Machine-learning estimates, not calculations

[ML-estimated HSE06 hybrid DFT] m-HfO2, B substitutional on Hf paired with Cu at an interstitial site (remark: shallow levels aren't counted): transition level above valence band (+1/0) = 2.81 eV